Estimated by a model fitted to DFT

FePt(101)/Na₂HgO₂(110); ML-r2SCAN+rVV10 (remark: this method failed a lab check: work of separation); work of separation 1.51 J/m²
PdCoO₂(01-12)/HoTl(110); ML-r2SCAN+rVV10; work of separation 3.02 J/m²
Ti₆O(0001)/Mg(10-11); ML-r2SCAN+rVV10; work of separation 2.54 J/m²
BP(110)/SnO₂(100); ML-r2SCAN+rVV10; work of separation 3.63 J/m²
TiGa₃(112)/Ni₃B(011); ML-r2SCAN+rVV10; work of separation 3.87 J/m²
NbAs(001)/GeF₂(100); ML-r2SCAN+rVV10 (remark: this method failed a lab check: work of separation); work of separation 2.2 J/m²
Mg₃NF₃(100)/YPtSb(100); ML-r2SCAN+rVV10; work of separation 0.87 J/m²
P4/mbm Nb3B2(100) on I41/amd YPO4(100); ML-r2SCAN+rVV10 (remark: this method failed a lab check: work of separation); work of separation 1.77 J/m²